{"compound": "NaAgAs2Se4", "space_group": "P-4m2", "method": "ML-DFT-r2SCAN", "static dielectric constant ε_0": 28.4}
{"compound": "NaScHfO4", "space_group": "Pmc2_1", "system": "(010) face", "method": "ML-RPBE", "carbon adsorption energy calculated with the RPBE functional [eV]": 4.74}
{"compound": "amorphous Ga59Ti41 oxynitride with 40% N", "method": "an ML model of a learned potential", "density (d) [g/cm3]": 4.56}
{"compound": "GeSb4Po7", "space_group": "P-3m1", "method": "ML-r²SCAN+rVV10", "estimated band gap [eV]": 0.00}